Working with IrNaK2? Remember its ML-estimated nanoindentation hardness is 0.45 GPa.